Learned estimates of DFT results for real and hypothetical materials (not first-principles results).

Pt2ReSn in Fm-3m was studied in ML-r2SCAN, where its ε″ (interband, 1 eV) equals 30.3. Within ML-r2SCAN, Mn3Ti2As2 in R3m is found to have a bulk modulus B of 97 GPa. Within ML-r2SCAN+U, Tl2Co3F8 in C2/m (at 300 K) is found to have a lattice part of the thermal conductivity along c of 1.40 W m⁻¹ K⁻¹. Within ML-r2SCAN, CrSr5 in Cm is found to have an ε″ (interband, 3 eV) of 3.17. Within ML-r2SCAN+rVV10, Sn2Te3 in P-31m is found to have a θD of 125 K. ZnPt4 in I4/m was studied in ML-r2SCAN, where its transverse sound velocity equals 1.86 km s⁻¹. Within ML-r2SCAN, Y2La3Ge in Cmmm is found to have a CIELAB lightness L* of 81.3. Within ML-r2SCAN, CaPt9Mg2 in P4/mmm is found to have an electrical resistivity times electron mean free path (ρ·λ) for transport along the best axis of 8.4 ×10⁻¹⁶ Ω m². Within ML-r2SCAN, Rb2GeI6O18 in Pnnm (at T = 300 K) is found to have a thermal-conductivity-weighted median phonon group velocity of 1.81 km s⁻¹. Within ML-r2SCAN, MoBa16Te7O40 in P-1 (at T = 300 K) is found to have a lattice thermal conductivity κL of 0.93 W m⁻¹ K⁻¹. PaScS3 in Cmcm was studied in ML-r2SCAN, where its modulus of elasticity equals 130 GPa. Within ML-r2SCAN, MgYCa in P4/nmm is found to have an average interband ε₂ between 800 and 2500 nm of 36.8. Within ML-HSE06, CrNi2O5 in P21 is found to have a saturation magnetic polarisation Js of 0.019 T. SnY6N2S2 in C2/m was studied in ML-r2SCAN, where its ρ equals 5.19 g cm⁻³. PCrF6 in P-1 (at T = 300 K) was studied in ML-r2SCAN+U, where its Λ_median of heat-carrying phonons equals 11.1 nm. A Si-for-B substitution (SiB) in BAs in F-43m (under the most favorable growth conditions for the defect) was studied in ML-r2SCAN with HSE06 band edges (remark: further charges may be stable), where its formation energy (charge 0, Fermi level at VBM) equals 2.72 eV. AuCo4 in C2/m was studied in ML-r2SCAN, where its N(EF) equals 0.696 per eV per atom. Within ML-r2SCAN+rVV10 and r2SCAN, Dy2HgTe2Se2 in P1 is found to have a maximum shear piezoelectric coefficient d of 14.4 pC/N. LaSbS3 in P21/m (at T = 300 K) was studied in ML-r2SCAN+rVV10, where its thermal-conductivity-weighted median phonon group velocity equals 2.13 km s⁻¹. ordered Li0.8Rb0.2Cl in Immm was studied in ML-r2SCAN+rVV10 shifted to the HSE06 gap, where its direct-transition absorption onset at α = 10 × 10⁴ cm⁻¹ equals 7.79 eV. Within ML-r2SCAN, Co2Mo6N in I4/mmm is found to have a ρλ figure of merit along the worst transport axis of 18.6 ×10⁻¹⁶ Ω m². Within ML-r2SCAN with spin–orbit coupling, AcLaK2Se4 in P2/m is found to have a coefficient α of the linear-in-k spin splitting in the conduction band of 0.0000 eV Å. La4Rh3 on an O-terminated diamond(111) substrate was studied in ML-r2SCAN with HSE06 band edges (remark: this method failed a lab check), where its hole injection barrier equals 1.35 eV. Within ML-r2SCAN, CrMo6Nb in P4/mmm is found to have a Curie–Weiss θ of 254 K.